Estimated by a model fitted to DFT

| Crystal | Case | Method | Remark | Trap depth Ec − Et (3-/2-) [eV] |
|---|---|---|---|---|
| baddeleyite-type HfO2 | fluorine–carbon defect pair (F_O–C_i) | estimated HSE06 | shallow levels aren't counted | 0.37 |